Machine-learning estimates, not calculations

We ran ML-r2SCAN+rVV10 on MgI<sub>2</sub> (0001) covered by YH<sub>2</sub> (111) (remark: this method failed a lab check: work of separation) and found that its work of separation is 0.21 J/m².
We ran ML-r2SCAN+rVV10 on GaSb (110) covered by TiAlN<sub>2</sub> (001) [rock salt (100)] (remark: this method failed a lab check: work of separation) and found that its work of separation is 1.18 J/m².
When Fm-3m DyH2(111) on R-3c GaF3(0001) is calculated with ML-r2SCAN+rVV10 (remark: this method failed a lab check: work of separation), the work of separation is 2.13 J/m².
When Zn<sub>2</sub>SnO<sub>4</sub> (101) [spinel (111)] covered by PrMg<sub>2</sub> (111) is calculated with ML-r2SCAN+rVV10 (remark: this method failed a lab check: work of separation), the work of separation is 2.91 J/m².
We ran ML-r2SCAN+rVV10 on Ga (010) on top of LiYF<sub>4</sub> (101) (remark: this method failed a lab check: a work of adhesion's change between two substrates) and found that its work of separation is 0.38 J/m².
When P63/mmc Pr(0001) on Pm-3m PrHg(111) is calculated with ML-r2SCAN+rVV10, the work of separation is 1.86 J/m².
We ran ML-r2SCAN+rVV10 on ZrSiO<sub>4</sub> (100) covered by Mo (110) (remark: this method failed a lab check: work of separation) and found that its work of separation is 1.37 J/m².
We ran ML-r2SCAN+rVV10 on YTaO<sub>4</sub> (001) covered by BeSe (111)A and found that its work of separation is 1.08 J/m².
When R-3m NaInSe2(10-14) on P42/nmc ZrO2(001) is calculated with ML-r2SCAN+rVV10, the work of separation is 0.5 J/m².
When HfMo<sub>2</sub> (110) covered by PdSb<sub>2</sub> (110) is calculated with ML-r2SCAN+rVV10, the work of separation is 3.55 J/m².
When Cr(110) on PtCoO2(01−12) (delafossite structure) is calculated with ML-r2SCAN+rVV10 (remark: this method has passed no lab check, and failed one on pairs that react), the work of separation is 3.7 J/m².
When SrAl<sub>4</sub>O<sub>7</sub> (100) covered by Os (0001) is calculated with ML-r2SCAN+rVV10 (remark: this method failed a lab check: work of separation), the work of separation is 1.06 J/m².
When ZrSi<sub>2</sub> (010) covered by Pd (100) is calculated with ML-r2SCAN+rVV10, the work of separation is 4.95 J/m².
When BaF<sub>2</sub> (111) covered by ZrTe (11-20) is calculated with ML-r2SCAN+rVV10 (remark: this method failed a lab check: work of separation), the work of separation is 0.83 J/m².
We ran ML-r2SCAN+rVV10 on BiOBr (001) covered by YRh<sub>2</sub> (111) (remark: this method failed a lab check: work of separation) and found that its work of separation is 1.19 J/m².
When Po (100) covered by Mo<sub>3</sub>Si (110) is calculated with ML-r2SCAN+rVV10, the work of separation is 2.94 J/m².
When Si<sub>3</sub>Ge (112) [diamond structure (110)] covered by Ir (111) is calculated with ML-r2SCAN+rVV10 (remark: this method failed a lab check: work of separation), the work of separation is 4.27 J/m².
When Zn<sub>2</sub>SnO<sub>4</sub> (100) [spinel (110)] covered by GaSb (110) is calculated with ML-r2SCAN+rVV10, the work of separation is 1.12 J/m².
We ran ML-r2SCAN+rVV10 on Cs<sub>2</sub>TeBr<sub>6</sub> (111) covered by Be (10-10) (remark: this method failed a lab check: work of separation) and found that its work of separation is 0.59 J/m².
When AlSb (110) covered by AgCoO<sub>2</sub> (10-10) is calculated with ML-r2SCAN+rVV10, the work of separation is 1.45 J/m².
When ferroelectric orthorhombic ZrO<sub>2</sub> (110) covered by Ti<sub>2</sub>O (0001) is calculated with ML-r2SCAN+rVV10 (remark: this method failed a lab check: work of separation), the work of separation is 3.07 J/m².
We ran ML-r2SCAN+rVV10 on Bi<sub>2</sub>Ti<sub>4</sub>O<sub>11</sub> (201) covered by Pt (111) (remark: this method failed a lab check: work of separation) and found that its work of separation is 1.02 J/m².
When NiTe<sub>2</sub> (0001) covered by MgAg (110) is calculated with ML-r2SCAN+rVV10, the work of separation is 1.24 J/m².
We ran ML-r2SCAN+rVV10 on Li<sub>2</sub>CeP<sub>2</sub> (10-11) covered by MnGa (001) (remark: this method failed a lab check: work of separation) and found that its work of separation is 1.99 J/m².